Task: estimate the ML-r2SCAN result for ScNbB3 (Cmcm).
Answer: formation energy from the elements -0.87 eV per atom